Machine-learning estimates, not calculations

{"compound": "beta-Si3N4", "space_group": "P63/m", "system": "K on Si's site next to O on N's site", "method": "ML-estimated HSE06", "binding energy, neutral complex from neutral partners [eV]": 5.61}
{"compound": "monoclinic HfO2", "system": "interstitial Na immediately neighbouring P occupying one Hf site", "method": "ML-estimated HSE06", "remark": "shallow levels aren't counted", "thermodynamic +2/0 level above the valence band [eV]": 3.82}
{"compound": "zinc-blende ZnTe", "system": "La_Zn-O_i complex", "method": "estimated HSE06", "neutral binding energy [eV]": 0.3}
{"compound": "GaP", "space_group": "F-43m", "system": "Zr migration by the interstitial mechanism, zinc-blende, charge +2", "method": "estimated r2SCAN", "energy barrier for diffusion (excluding formation) [eV]": 1.7}
{"compound": "Al2O3", "space_group": "C2/m", "system": "interstitial S diffusion, θ-phase, charge +2", "method": "ML-r2SCAN", "energy barrier for diffusion (excluding formation) [eV]": 0.71}
{"compound": "rutile SnO2", "system": "single O vacancy in the first coordination shell of Mg occupying one Sn site", "method": "ML-HSE06", "binding energy when E_F lies at the conduction band's bottom [eV]": 1.51}
{"compound": "bixbyite Y2O3", "system": "Ca_Y-Sc_Y pair", "method": "estimated HSE06", "remark": "shallow levels aren't counted", "transition level above valence band (-1/-2) [eV]": 5.65}
{"compound": "rock-salt MgO", "system": "P on O's site next to interstitial Cr", "method": "ML-HSE06", "binding energy (Fermi level at the valence band's top) [eV]": -2.75}
{"compound": "β-Ga2O3", "system": "Ge at a site normally held by Ga in the first coordination shell of a single Zn atom replacing Ga", "method": "surrogate HSE06", "charge-neutral pair binding energy [eV]": 3.72}
{"compound": "wurtzite AlN", "space_group": "P63mc", "system": "Hf_Al-Be_i pair", "method": "estimated HSE06", "binding energy of the -1 complex [eV]": 1.21}
{"compound": "HfSiO4", "space_group": "I41/amd", "system": "C_O substitution next to Ga on the Si site", "method": "ML-HSE06", "remark": "shallow levels aren't counted", "-1/-2 thermodynamic level (from VBM) [eV]": 4.23}
{"compound": "ZnS", "space_group": "F-43m", "system": "Lu migration by the interstitial mechanism, zinc-blende, charge +3", "method": "ML-estimated r2SCAN", "hopping barrier for long-range diffusion [eV]": 1.42}
{"compound": "rhombohedral LaAlO3", "system": "first-neighbour pair formed by a single Mn atom replacing Al and the Ga-on-Al substitution", "method": "ML-predicted HSE06", "remark": "shallow levels aren't counted", "transition level below conduction band (+1/0) [eV]": 3.53}
{"compound": "alpha-Ge", "system": "O on Ge's site next to interstitial Cu", "method": "surrogate HSE06", "remark": "shallow levels aren't counted", "thermodynamic charge transition level (0/-1) from the valence band [eV]": 0.46}
{"compound": "crystalline InGaZnO4, with Ga and Zn ordered in rows", "system": "interstitially diffusing Se [+2]", "method": "estimated r2SCAN", "rate-limiting migration barrier [eV]": 1.12}
{"compound": "HfZrO4", "space_group": "Pc", "system": "one K atom in place of a host Hf atom directly beside the V_Hf defect, an ordered alloy", "method": "ML-predicted HSE06", "binding energy (positive if they attract) (K_Hf(0) + v_Hf(0) → K_Hf–v_Hf(0)) [eV]": 2.22}